Learned estimates of DFT results for materials that may not exist (not first-principles results).

With ML-r2SCAN with HSE06 band edges, we obtain for an arsenic dopant on a selenium site (As_Se) in monoclinic magnesium titanium selenide Mg2Ti3Se8 (C2/c) (growth conditions giving the lowest defect formation energy) (remark: further charges may be stable) a formation energy with Fermi level in mid gap of 1.09 eV.
With ML-r2SCAN+rVV10 with HSE06 band edges, we obtain for LiC(011) covered by RuSi(100) a valence offset (film less substrate) of 3.03 eV.
With ML-HSE06+SOC, we obtain for In0.1875Ga0.8125N/In0.1875Al0.625Ga0.1875N on GaN(0001) (remark: this method failed a lab check) an electron barrier from the first layer into the second of 0.70 eV.
With ML-r2SCAN, we obtain for monoclinic Mg-Ag-Al-Sn compound MgAg4Al2Sn2 (C2/m) a shear modulus of 19.4 GPa.
With ML-r2SCAN, we obtain for a neutral missing platinum atom (v_Pt) in hexagonal zirconium platinum carbide Zr2PtC (P63/mmc) (μ_Pt at the Pt-rich limit) a formation energy of 2.08 eV.
Calculations on tetragonal Sc-Ir-Pd compound Sc4Ir2Pd (I4/mmm) with ML-r2SCAN yield a plasma frequency of 3.66 eV.
Calculations on Bi0.41Nb0.28Zn0.17Ti0.14O1.77 glass with ML-r2SCAN+rVV10 (remark: a learned potential made the glass) yield a Young's modulus of 67 GPa.
Calculations on the Ru–Sc antisite pair in tetragonal scandium ruthenium phosphide ScRu4P2 (P42/mnm) (charge: 0) with ML-r2SCAN yield an energy to exchange two nearby atoms of 2.88 eV.
Calculations on the In0.25Ga0.75As0.0625Sb0.9375–InAs heterointerface, strained to GaSb (001) with ML-HSE06+SOC (remark: this method failed a lab check) yield a hole barrier from the first layer into the second of 0.62 eV.
With ML-r2SCAN, we obtain for triclinic tellurium trioxide (P-1) a static dielectric constant of 9.8.
With ML-r2SCAN+rVV10 with HSE06 band edges, we obtain for Fd-3m YNi2(100) on P6222 CrSi2(10-10) (remark: this method failed a lab check) an electron barrier of 1.14 eV.
With ML-r2SCAN+rVV10, we obtain for Sn0.86B0.14Ox glass (remark: a learned potential made the glass) a density of 6.15 g/cm³.
Calculations on the (001) surface of In5Ag2Sn10Bi5 (Pmmn) with ML-r2SCAN+rVV10 yield a surface energy of 0.49 J/m2.
With ML-r2SCAN+U, we obtain for cubic bismuth aluminum oxide Bi25AlO40 (P23) a hole mass of 6.8 m_e.
With ML-r2SCAN+rVV10, we obtain for La2NCl (R-3m) a bulk modulus of 83 GPa.
With ML-r2SCAN, we obtain for a neutral missing phosphorus atom (v_P) in monoclinic scandium aluminum phosphide ScAlP (C2/m) (μ_P at the P-rich limit) a formation energy of 3.18 eV.
Calculations on the ZnO–MgZnO (25% Mg) heterointerface, strained to Al0.9375Ga0.0625N (10−10) with ML-HSE06+SOC (remark: this method failed a lab check) yield a hole barrier from the first layer into the second of 0.24 eV.
Calculations on amorphous Hf93Zr7 oxynitride with 50% N with ML-r2SCAN with HSE06's shift (remark: a learned potential made the glass; this method failed a lab check) yield a predicted Tauc gap of 3.17 eV.
Calculations on a hydrogen interstitial defect (H_i) in rhombohedral AuOF (R-3) with ML-r2SCAN with HSE06 band edges (remark: further charges may be stable) yield a transition level above valence band (+1/0) of 1.94 eV.
With ML-r2SCAN, we obtain for the (11-20) surface of AgCaF3 (R-3c) (from the bulk band edges) an ionization potential of 6.52 eV.
Calculations on BiFeO3(11-20) covered by KF(100) with ML-r2SCAN+rVV10 with HSE06 band edges yield a valence offset (film less substrate) of -2.61 eV.
Calculations on the (01-12) surface of K2Sb4O11 (R-3c) with ML-r2SCAN yield an ionization potential of 5.96 eV.
Calculations on tetragonal Y-Ni-Ga-Rh compound Y2Ni3GaRh4 (P-4m2) with ML-r2SCAN yield a plasma frequency of 3.29 eV.
Calculations on orthorhombic Hf-Mg-Sc-Pd compound Hf14MgSc20Pd (Cmmm) with ML-r2SCAN, quasi-harmonic to first order yield a mean linear thermal expansion at 300 K by r2SCAN of 9.3 10⁻⁶/K.
Calculations on the (101) facet of monoclinic Zn3TeSe2 (Cc) with ML-r2SCAN+rVV10 yield a surface energy of 0.51 J/m2.
With ML-r2SCAN+rVV10, we obtain for the W(110)/KTaO3(110) (cubic perovskite structure) interface (remark: this method failed a lab check) a work of separation of 1.71 J/m².
Calculations on CaMoO4(101) covered by NaCl(100) with ML-r2SCAN+rVV10 with HSE06 band edges yield a valence offset (film less substrate) of -0.09 eV.
With ML-r2SCAN, we obtain for the (210) facet of orthorhombic AlSI (Pca21) an ionization potential of 6.48 eV.
With ML-DD-RSH-CAM with spin-orbit coupling, we obtain for trigonal magnesium cadmium mercury selenide Mg6CdHgSe8 (P-3m1) a predicted band gap of 1.54 eV.
Calculations on Fm-3m BaTe(100) on Pcca BiGaO3(100) with ML-r2SCAN+rVV10 (remark: this method failed a lab check) yield a work of separation of 0.71 J/m².
Calculations on the (211) surface of MnPt4 (Im-3m) with ML-r2SCAN yield a surface energy of 2.01 J/m2.
With ML-r2SCAN, we obtain for the (1-10) facet of triclinic Zr3Lu2CaSr2O12 (P1) a surface energy of 1.34 J/m2.